These calculated values have been blurred a little, so none is exact

monoclinic HfO2 (P21/c), Ca on Hf's site next to In on Hf's site / approximate HSE06 hybrid DFT / binding energy Eb (EF at midgap, positive means attraction) -0.46 eV